Estimates for ideal, clean interfaces

Task: estimate the ML-estimated r2SCAN+rVV10 result for the PtTe (0001)/Ni (100) interface.
Answer: work of separation W_sep 2.25 J m-2

Q: What does ML-estimated r2SCAN+rVV10 give for CuPd (110) in contact with Mo2C (110) (remark: this method has passed no lab check, and failed one on pairs that react)?
A: The work of separation W_sep is 3.76 J m-2.

Q: What does ML-estimated r2SCAN+rVV10 give for the NiSi (001)/KErS2 (10-14) interface (remark: this method failed a lab check: work of separation)?
A: The work of separation W_sep is 1 J m-2.

Q: What does ML-estimated r2SCAN+rVV10 give for the Ni3C (01-12)/TiW (111) [bcc (111)] interface?
A: The work of separation W_sep is 5.57 J m-2.